# A fitted model's guesses for real and hypothetical materials (not first-principles results)

When Fr2BeCl in No. 63 is calculated with ML-r²SCAN+rVV10, the average interband contribution to Im(ε) in the 800–2500 nm range is 5. We ran ML-r2SCAN on LaCrNi2Al in No. 119 and found that its ρλ product along the best axis is 14 ×10⁻¹⁶ Ω m². We ran ML-r2SCAN on Ta3Ga2Ni7Rh in No. 227 and found that its spectral reflectance R(λ) at 650 nm is 54 %. When a cubic SrF2 (111)/tetragonal AgInS2 (103) stack, coincidence cell 2 is calculated with ML-r²SCAN+rVV10, the minimum atom–atom distance between film and substrate is 2.2 Å.